Q: What does ML-r²SCAN+rVV10 give for Tl2Sr2US6 (C2)?
A: The effective mass of holes is 1.35 m₀.